## tetragonal Y2TiIr3Ge4 (P-4m2)
ML-r²SCAN results
atomization energy per atom with SOC: 5.54 eV/atom

## trigonal Cs2RbSb2H9 (P-3m1)
ML-r2SCAN+rVV10 results
atomization energy per atom with SOC: 2.27 eV/atom

## rhombohedral Y4GaIr3Os2 (R3m)
ML-r²SCAN results
atomization energy per atom with SOC: 5.95 eV/atom

## orthorhombic HoTa4B6 (Cmmm)
ML-r²SCAN results
atomization energy per atom with SOC: 7.33 eV/atom

## tetragonal TiCuZn6 (P4/mmm)
ML-r²SCAN results
atomization energy per atom with SOC: 2.35 eV/atom

## triclinic CaYScInBiSe6 (P-1)
ML-r2SCAN+rVV10 results
atomization energy per atom with SOC: 4.29 eV/atom

## orthorhombic Li2SiTe2S (Pmna)
ML-r2SCAN+rVV10 results
atomization energy per atom with SOC: 3.38 eV/atom

## monoclinic Nb2AuPd (P2_1/m)
ML-r²SCAN results
atomization energy per atom with SOC: 5.30 eV/atom

## Pd5Pt4Ga4 (I4/m)
ML-r²SCAN results
atomization energy per atom with SOC: 4.56 eV/atom

## orthorhombic LiYZr2N4 (Cmcm)
ML-r²SCAN results
atomization energy per atom with SOC: 6.25 eV/atom

## cubic Ba4Pd12Ge (Im-3m)
ML-r²SCAN results
atomization energy per atom with SOC: 4.08 eV/atom

## tetragonal Gd2SnO (P4/nmm)
ML-r2SCAN+rVV10 results
atomization energy per atom with SOC: 5.67 eV/atom